These calculated values have been blurred a little, so none is exact

crystal, space group, case, theory, remark, result
monoclinic zirconia, P21/c, gallium–nitrogen complex (Ga_Zr–N_O), approximate hybrid DFT (HSE06), -, "binding energy of the complex ((Ga_Zr-N_O) (q = +3) formed from Ga_Zr (q = -1) + N_O (q = +4), energy cost of separating the pair) 3 eV"
4H-silicon carbide, -, "vacancy-mediated sulfur diffusion on the silicon sublattice, 2- charge state", approximate DFT (r2SCAN), -, ΔEm for migration in the (0 0 1) plane 4.61 eV
silicon-I, -, sulfur–nitrogen complex (S_Si–N_i), approximate hybrid DFT (HSE06), -, "binding energy of the complex (neutral pair from neutral constituents, energy cost of separating the pair) 2.08 eV"
bixbyite In2O3, Ia-3, Hf on In's site next to Ti on In's site, approximate hybrid DFT (HSE06), -, "binding energy of the complex (neutral pair from neutral constituents, energy cost of separating the pair) -0.12 eV"
HfSiO4, I41/amd, Si on Hf's site next to Si on Hf's site, approximate hybrid DFT (HSE06), -, "binding energy of the complex ((Si_Hf-Si_Hf) (q = 0) formed from Si_Hf (q = 0) + Si_Hf (q = 0), energy cost of separating the pair) 0.96 eV"
monoclinic hafnium oxide, P21/c, hafnium–oxygen divacancy (v_Hf–v_O), approximate hybrid DFT (HSE06), v_Hf(-4) may not be converged, "binding energy of the complex ((v_Hf-v_O) (q = -3) formed from v_Hf (q = -4) + v_O (q = +1), energy cost of separating the pair) 1.77 eV"
wurtzite GaN, P63mc, Be on Ga's site next to Mg on Ga's site, approximate hybrid DFT (HSE06), -, "binding energy of the complex (n-type limit, EF = Ec, energy cost of separating the pair) -0.45 eV"
zinc blende Si0.5Ge0.5, -, "missing silicon atom (v_Si), an ordered alloy", approximate hybrid DFT (HSE06), -, (-/2-) defect level above the top of the valence band 1.07 eV
cubic yttrium oxide, -, germanium–hydrogen complex (Ge_Y–H_i), approximate hybrid DFT (HSE06), -, (0/2-) defect level above the top of the valence band 4.05 eV
β-silicon nitride, -, hafnium–magnesium complex (Hf_Si–Mg_Si), approximate hybrid DFT (HSE06), -, "binding energy of the complex (neutral pair from neutral constituents, energy cost of separating the pair) 0.35 eV"
germanium-I, -, sulfur–tin complex (S_Ge–Sn_Ge), approximate hybrid DFT (HSE06), -, "binding energy of the complex ((S_Ge-Sn_Ge) (q = +1) formed from S_Ge (q = +1) + Sn_Ge (q = 0), energy cost of separating the pair) 0.2 eV"
diamond (carbon), -, arsenic–nitrogen complex (As_C–N_C), approximate hybrid DFT (HSE06), -, "binding energy of the complex (p-type limit, EF = Ev, energy cost of separating the pair) -0.94 eV"
monoclinic gallium oxide, -, beryllium–calcium complex (Be_Ga–Ca_Ga), approximate hybrid DFT (HSE06), -, (-/2-) defect level above the top of the valence band 1.91 eV
theta-alumina, -, magnesium–vacancy complex (Mg_Al–v_Al), approximate hybrid DFT (HSE06), Mg_Al–v_Al can rearrange into a lower defect, (-/2-) defect level above the top of the valence band 1.48 eV
rhombohedral lanthanum aluminate, R-3c, hafnium–vacancy complex (Hf_Al–v_Al), approximate hybrid DFT (HSE06), the host may rearrange around Hf_Al–v_Al(+2); the host may rearrange around Hf_Al–v_Al(+1), (2+/+) defect level below the bottom of the conduction band 4.08 eV
wurtzite aluminum nitride, -, native nitrogen interstitial (N_i), approximate hybrid DFT (HSE06), -, acceptor ionization energy (0/-) 2.5 eV